Mg3Au4Zn2 (C2/m) / ML-r²SCAN / solar absorptance α_s (opaque) 19.4 %
Ba2HgHfS5 (Cmc21), at 300 K / ML-r²SCAN+rVV10 / κ_lat (grain size 100 nm) 0.82 W/m·K
ordered Sr₀.₅Ca₁.₅CdO₃ (C2/m, #12) / ML-HSE / estimated direct gap E_g,dir with spin-orbit coupling included 3.90 eV
La₂Pd₃GaAl₄ (P4̄m2, #115) / ML-r²SCAN / maximum ρλ over the transport axes 35.6 ×10⁻¹⁶ Ω m²